- CoO(OH) (Pnma): ML-hybrid DFT (HSE06) RI 2.18
- CaScRh4 (F-43m): ML-DFT (r2SCAN) AU 0.42
- P6₃/mmc BN(0001)/Fd3̄m Gd₂Ti₂O₇(100): ML-r2SCAN+rVV10 minimum interfacial distance 1.96 angstrom
- rhombohedral AsGaLa₂Pd₆ (#166): ML-DFT (r2SCAN) width of the hyperbolic region 0.000 eV